Rough figures, taken from calculations and perturbed at random

- silicon, nearest-neighbour pair of a single Ga atom replacing Si and Ga on the Si sublattice: approximate HSE06 E_C − ε(-1/-2) 0.11 eV